RbSrB3O6 [C2221]
functional: ML-DFT-r2SCAN
bulk modulus B: 47.7 GPa

InGeO3 [C2/c]
functional: ML-DFT-r2SCAN
valence-band hole effective mass: 2.23 m_0

amorphous arsenic-tellurium-selenium (20 at.% As, 34 at.% Te and 46 at.% Se)
functional: ML-r2SCAN+D3
remark: a learned potential made the glass
per-atom formation energy: 0.05 eV/atom

scandium hafnium nitride ScHf3N4 [Pm-3m], (100) facet
functional: ML-RPBE
DFT-RPBE adsorption energy E_ads of C: 2.89 eV

LiLa2S3 [P-3m1]
functional: ML-PBEsol + SOC
electrical resistivity at 300 K: 76 μΩ cm

amorphous In21.3Ga11.2Sn3.9Ge2.3O61.2
functional: ML-r2SCAN+rVV10
remark: a learned potential made the glass
ρ: 6.31 g/cm3

AgBi2Pt7S6O9 [R3]
functional: ML-DFT-r2SCAN
unscreened plasma frequency: 1.22 eV

K2MnSbO6 [I4/m], (112) facet
functional: ML-DFT-r2SCAN
ionization energy: 6.03 eV